# Approximate values from a learned model for materials that may not exist (not simulated directly)

[ML-r²SCAN with HSE06 band edges] γ-manganese tetraphosphide, point defect Si_P (remark: further charges may be stable): E(0/-) - E_VBM = 0.2 eV
[ML-r²SCAN with HSE06 band edges] LaMg2NbN4 (space group Pmn21, #31), point defect Y_Mg, Δμ at the growth limit of lowest defect ΔH_f (remark: further charges may be stable): defect formation energy at mid-gap = 0.1 eV
[ML-r²SCAN with HSE06 band edges] barium oxide (BaO) (space group P63/mmc, #194), point defect Ca_Ba (remark: further charges may be stable): E(+/0) - E_VBM = 0.3 eV
[ML-r²SCAN+rVV10] K3NaZn2Cl8 (space group P-3m1, #164): ΔE_f = -1.9 eV per atom
[ML-r²SCAN+U] Cs3VZn2F9 (space group P21), at 300 K: isotopically pure κ_ph = 1.3 W/m-K
[ML-r2SCAN] Ba2Zn2W3O10 (space group P-1, #2): estimated band gap = 0.8 eV
[ML-r2SCAN] BaSrCdO3 (space group P1, #1): hole effective mass m_h* = 2.4 mₑ
[ML-r²SCAN+rVV10, quasi-harmonic to first order] Zr2Au (space group I4/mcm, #140): r2SCAN-calculated average linear thermal expansivity at room temperature = 9 ×10⁻⁶ K⁻¹
[ML-r²SCAN+rVV10] LiNbS2 (space group P63/mmc, #194): directionally averaged lattice thermal conductivity κ_l at room temperature for a monoisotopic composition (Peierls–Boltzmann equation, r2SCAN) = 16 W/m-K
[an ML model of a dielectric-dependent hybrid with spin–orbit coupling] junction between BiGaO3 and KNbO3, coherently strained to (001)-oriented CaTiO3 (remark: this method failed a lab check): valence band offset of BiGaO3 with respect to KNbO3 = 1.0 eV
[ML-r²SCAN+U+rVV10] Ba4Li3O6(O2) (space group Cmcm, #63), (010) slab: valence band maximum below the vacuum level = 3.7 eV
[ML-r²SCAN+rVV10] LiCa2SbO (space group P4/mmm, #123), T = 300 K: isotopically pure κ_ph = 6 W/m-K
[ML-r²SCAN+rVV10] film of tetragonal AgInSe2(110) on bcc Li(110) (remark: this method failed a lab check): work of interfacial separation = 1.7 J m⁻²
[ML-r2SCAN] Na6ZnPoGeO9 (space group P-1, #2), T = 300 K: isotopically pure κ_ph = 2.1 W/m-K
[ML-r2SCAN] gadolinium indate (GdInO3) (space group Imma, #74): incompressibility = 159 GPa
[ML-r2SCAN] amorphous 49.6La2O3–19.1Al2O3–26.1SiO2–5.2Ta2O5 (mol%) (remark: a learned potential made the glass): estimated band gap (tail states included) = 4.3 eV
[ML-r2SCAN] La2(Se2O5)(SeO3)2 (space group Pc, #7), T = 300 K: isotopically pure κ_ph = 0.8 W/m-K
[ML-r2SCAN] CoInAlF6 (space group P312, #149), T = 300 K: isotopically pure κ_ph = 1.2 W/m-K
[ML-HSE06 with spin–orbit coupling] InAs0.5P0.5/GaAs0.125Sb0.875 on InP(001) (remark: this method failed a lab check): valence band offset of InAs0.5P0.5 with respect to GaAs0.125Sb0.875 = -0.9 eV
[ML-r²SCAN+rVV10] amorphous 68.1La2O3–8.8B2O3–14.2HfO2–8.8SrO (mol%) (remark: a learned potential made the glass): Young's modulus E = 79 GPa
[ML-r²SCAN with HSE06 band edges] Sn2SeZnTe4 (space group I-42m, #121), point defect v_Te, Δμ at the growth limit of lowest defect ΔH_f (remark: further charges may be stable): defect formation energy at mid-gap = 1.1 eV
[ML-r2SCAN] VCoGe (space group Pnma): intrinsic resistivity at 300 K = 89 uOhm cm
[ML-r2SCAN] Th8C7 (110) (space group Fm-3m, #225): WF = 2.6 eV
[ML-r²SCAN+rVV10] HgTa2O6 (100) (space group Pnma, #62): valence band maximum below the vacuum level = 7.2 eV